Within ML-r2SCAN meta-GGA, the Sc-Mg-Hf compound Sc6MgHf in P4/mmm, #123 is found to have a −ε′/ε″ (633 nm) of 0.38.
the La-Cr-Au compound La2CrAu in P4/mmm, #123 was studied in ML-r2SCAN meta-GGA, where its absorption cross section per particle volume (C_abs/V) for a small sphere immersed in water, 700 to 1350 nm equals 5.23 μm²/μm³.
Within ML-r2SCAN+rVV10 shifted to the HSE06 gap, Ba3Ca3Sb2N2 in P6_3/mmc, #194 is found to have a birefringence at 589 nm of 0.134.
NaGdSiSe4 in P21 was studied in ML-r2SCAN+rVV10 shifted to the HSE06 gap, where its threshold energy for direct absorption of 10 per micrometer equals 3.61 eV.